Machine-learning estimates, not calculations

[estimated r²SCAN+rVV10] Fd-3m LaNi2(111) on Fd-3m YNi2(111): work of separation = 3.19 J/m²
[estimated r²SCAN+rVV10] rock-salt thorium monophosphide (100) covered by cubic PmPo (100): work of separation = 1.04 J/m²